La$_3$YB$_4$S$_4$O$_8$ [P1, #1], T = 300 K by ML-DFT (r2SCAN) → lattice thermal conductivity without isotope scattering 1.94 W m⁻¹ K⁻¹
La$_2$WO$_5$ [Pnma, #62], T = 300 K by ML-r²SCAN+U → lattice thermal conductivity without isotope scattering 3.6 W m⁻¹ K⁻¹
NaScHf$_2$S$_6$ [C2/m, #12], temperature: 300 by ML-DFT (r2SCAN) → isotopically pure average lattice thermal conductivity at room temperature (r2SCAN, BTE) 2.88 W m⁻¹ K⁻¹
SrZnS$_2$ [C2/c, #15], T = 300 K by ML-r²SCAN+rVV10 → lattice thermal conductivity without isotope scattering 1.93 W m⁻¹ K⁻¹
YCuB5O10 [Ibam], at 300 K by ML-DFT (r2SCAN) → lattice thermal conductivity without isotope scattering 5.4 W m⁻¹ K⁻¹
Cs$_3$CeHo$_2$Te$_6$ [C2/m, #12], temperature: 300 by ML-r²SCAN+rVV10 → isotopically pure average lattice thermal conductivity at room temperature (r2SCAN, BTE) 1.71 W m⁻¹ K⁻¹
NaCa$_3$OsO$_6$ [R$\bar{3}$c, #167], T = 300 K by ML-DFT (r2SCAN) → lattice thermal conductivity without isotope scattering 4.4 W m⁻¹ K⁻¹
Cs$_3$KCu$_4$Ge$_4$Se$_{12}$ [P4cc, #103], temperature: 300 by ML-DFT (r2SCAN) → isotopically pure average lattice thermal conductivity at room temperature (r2SCAN, BTE) 0.35 W m⁻¹ K⁻¹
InBiS$_3$ [Cm, #8], temperature: 300 by ML-r²SCAN+rVV10 → isotopically pure average lattice thermal conductivity at room temperature (r2SCAN, BTE) 1.44 W m⁻¹ K⁻¹
K3Li3P2 [Cmc21], at 300 K by ML-DFT (r2SCAN) → lattice thermal conductivity without isotope scattering 1.25 W m⁻¹ K⁻¹
Ba$_2$Ni$_2$B$_2$Se$_3$O$_{13}$ [P$\bar{1}$, #2], T = 300 K by ML-r²SCAN+U → lattice thermal conductivity without isotope scattering 2.06 W m⁻¹ K⁻¹
BiMg$_2$ScO$_6$ [R3, #146], T = 300 K by ML-DFT (r2SCAN) → lattice thermal conductivity without isotope scattering 9.5 W m⁻¹ K⁻¹
Sr$_2$TaN$_3$ [C2/c, #15], T = 300 K by ML-DFT (r2SCAN) → lattice thermal conductivity without isotope scattering 2.26 W m⁻¹ K⁻¹
Ca$_2$Y$_4$Pt$_3$O$_{12}$ [P2$_1$, #4], T = 300 K by ML-DFT (r2SCAN) → lattice thermal conductivity without isotope scattering 2.93 W m⁻¹ K⁻¹
YInTe2 [R-3m], temperature: 300 by ML-DFT (r2SCAN) → isotopically pure average lattice thermal conductivity at room temperature (r2SCAN, BTE) 1.04 W m⁻¹ K⁻¹
Li$_8$NbO$_6$ [P$\bar{1}$, #2], T = 300 K by ML-DFT (r2SCAN) → lattice thermal conductivity without isotope scattering 4.2 W m⁻¹ K⁻¹